1. orthorhombic Co5Al3 intermetallic (Pbam): ML-DFT-r2SCAN shear modulus 96 GPa
2. triclinic Na4SiSn2GeS10 (P1): ML-r2SCAN+rVV10 shear modulus 10.0 GPa
3. Cs2PuCl4F2 (C2/m): ML-r2SCAN+U shear modulus 6.5 GPa
4. orthorhombic Y4NiCu3 intermetallic (Pmm2): ML-DFT-r2SCAN shear modulus 19.9 GPa